## magnesium titanium oxide Mg3TiO5 (P4/ncc, #130), missing Ti atom, in the growth regime where the defect forms most readily
ML-r2SCAN with HSE06 band edges results
remark: further charges may be stable
formation energy for E_F in the middle of the band gap: 5.08 eV

## strontium cadmium zinc sulfide Sr2CdZnS4 (I-42m, #121), (110) surface plane
ML-DFT-r2SCAN results
E_surf: 0.52 J m⁻²

## amorphous Sb33Ge38S29
ML-r2SCAN+rVV10 results
remark: a learned potential made the glass
ΔE_form: -0.02 eV atom⁻¹

## Rh2Po5 (C2/m, #12)
ML-r2SCAN+rVV10 results
enthalpy of formation: -0.22 eV atom⁻¹

## TlLu7Er8O16(O2)8 (Cm, #8)
ML-DFT-r2SCAN results
compression modulus: 166 GPa

## K2Na4UTa2O12 (I4/mmm, #139)
ML-DFT-HSE06 results
high-frequency dielectric constant: 3.20

## ScSi2 (scandium disilicide) (P6222, #180), neutral missing Sc atom, μ_Sc at the Sc-rich limit
ML-DFT-r2SCAN results
E_f: 3.84 eV

## TlZnSnBr5 (C2/c)
ML-r2SCAN+rVV10 results
effective mass (holes): 1.05 m0

## manganese niobium oxide MnNbO4 (P21/c, #14)
ML-DFT-r2SCAN results
compression modulus: 193 GPa

## a-AlO0.33N0.78/3C-SiC stack
ML-r2SCAN with hybrid band edges results
remark: a learned potential made the glass; this method failed a lab check
conduction band discontinuity (Al1O0.33N0.78 minus 3C-SiC): 1.83 eV

## amorphous S87B8Cu5 oxynitride with 16% N
ML-DFT-r2SCAN results
remark: a learned potential made the glass
ε(0): 6.47

## a-(Nb2O5)0.788(Al2O3)0.135(CaO)0.077
ML-r2SCAN with HSE06's shift results
remark: a learned potential made the glass; this method failed a lab check
predicted optical gap E_opt from Tauc extrapolation: 4.23 eV

## La5O4(TeO3)2I3 (C2/m, #12)
ML-DFT-r2SCAN results
compression modulus: 40.3 GPa

## a-P3Te75S22
ML-r2SCAN with HSE06's shift results
remark: a learned potential made the glass; this method failed a lab check
predicted optical gap E_opt from Tauc extrapolation: 0.56 eV

## gadolinium platinum antimonide GdPtSb (F-43m, #216), Sb vacancy migration, ion charge: -2, path: the easiest
ML-r2SCAN+rVV10 on a learned potential's paths results
barrier height for migration: 1.96 eV

## BaTi2SiO7 (P1, #1)
ML-DD-r2SCANH with spin-orbit coupling results
predicted E_gap: 5.29 eV

## In0.5Ga0.5As/In0.125Al0.875As0.6875Sb0.3125 on In0.8125Al0.1875As(001)
ML-HSE06+SOC results
remark: this method failed a lab check
valence band offset E_v(In0.5Ga0.5As) − E_v(In0.125Al0.875As0.6875Sb0.3125): 0.13 eV

## a-(MgO)0.737(Al2O3)0.17(SiO2)0.094
ML-DFT-HSE06 results
remark: a learned potential made the glass
predicted E_g (with band tails): 4.69 eV

## Sr5O4(O2) (C2/m, #12), (30-1) surface plane
ML-DFT-r2SCAN results
ionization potential: 3.66 eV

## titanium vanadium iron germanide Ti2VFe3Ge3 (Pnma, #62), Fe and V on each other's sites, charge: 0
ML-DFT-r2SCAN results
energy cost of swapping two nearby atoms: 0.65 eV

## crystalline MoTc deposited on a-ZrO2
ML-DFT-r2SCAN results
remark: a learned potential made the glass; this method failed a lab check
effective metal work function: 4.08 eV

## Cd0.1875Mg0.8125S0.6875Se0.3125–In0.625Al0.3125Ga0.0625P heterointerface grown on GaAs(001)
ML-HSE06+SOC results
remark: this method failed a lab check
conduction band offset E_c(In0.625Al0.3125Ga0.0625P) − E_c(Cd0.1875Mg0.8125S0.6875Se0.3125): 0.08 eV

## P-6m2 WN(10-10) on P63/mmc Tl(0001), fit 3
ML-r2SCAN+rVV10 results
remark: this method failed a lab check
W_sep: 0.93 J m⁻²

## F-43m CdSe(110) on R-3m B6As(10-11)
ML-r2SCAN+rVV10 results
remark: this method failed a lab check
W_sep: 1.57 J m⁻²